Within ML-r²SCAN+rVV10 with HSE06 band edges, substitutional P on the S site (P<sub>S</sub>) in As<sub>2</sub>S<sub>3</sub> (arsenic(III) sulfide) [P2<sub>1</sub>/c] (under the most favorable growth conditions for the defect) (remark: further charges may be stable) is found to have a formation energy with Fermi level in mid gap of 1.58 eV.
H9 In2 Tb1 [R-3m] (300 K) was studied in ML-DFT-r2SCAN, where its isotopically pure lattice thermal conductivity equals 2.79 W/(m K).
Within ML-DFT-HSE06, C2 Ca1 Mn4 O16 Zn1 [Pc] is found to have a predicted band gap of 2.47 eV.
KCl (potassium chloride) [Pm-3m] was studied in ML-DFT-HSE06, where its predicted band gap equals 6.54 eV.
Within an ML model of a dielectric-dependent hybrid + spin-orbit coupling, a NaSbO<sub>3</sub>/SrZrO<sub>3</sub> heterostructure, coherently strained to (001)-oriented GdScO<sub>3</sub> (remark: this method failed a lab check) is found to have a hole barrier from the first layer into the second of -0.27 eV.
Al2 Mg3 Se18 Si6 [P6/mcc] was studied in ML-DFT-r2SCAN, where its static dielectric constant equals 7.6.
an As4 B3 P6 Si6(11-20) slab [R3m] was studied in ML-DFT-r2SCAN, where its surface energy equals 1.38 J/m².
Within ML-HSE06 + spin-orbit coupling, an In<sub>0.4375</sub>Ga<sub>0.5625</sub>As<sub>0.9375</sub>P<sub>0.0625</sub>/In<sub>0.125</sub>Ga<sub>0.875</sub>Sb heterostructure, coherently strained to (001)-oriented GaAs (remark: this method failed a lab check) is found to have a hole barrier from the first layer into the second of -1.06 eV.
Cu1 Fe1 Ga2 Ge3 Y2 [P3m1] was studied in ML-DFT-r2SCAN, where its formation energy equals -0.48 eV per atom.
a-Al<sub>22</sub>Y<sub>18</sub>O<sub>60</sub> was studied in ML-r²SCAN with HSE06's shift (remark: a learned potential made the glass; this method failed a lab check), where its predicted Tauc gap equals 5.69 eV.
Within ML-r²SCAN+rVV10, P2<sub>1</sub>/m MoTe<sub>2</sub>(001) on top of R-3m RbSmSe<sub>2</sub>(10-14) (remark: this method failed a lab check) is found to have a work of separation of 0.33 J/m².
the β-Co (111)/rhombohedral RbLaS₂ (101̄4) interface, coincidence cell 2 was studied in ML-r²SCAN+rVV10 (remark: this method failed a lab check), where its work of separation equals 1.11 J/m².